Estimates for ideal, clean interfaces

Q: What does surrogate r²SCAN+rVV10 give for Nb₃Pt (110) (Pm3̄n) on top of HoTl (110) (Pm3̄m)?
A: The ideal work of separation (W_sep) is 3.4 J m⁻².